* MgYPdZn (space group Amm2): ML-DFT-r2SCAN ε$_2$^inter(1 eV) 42.7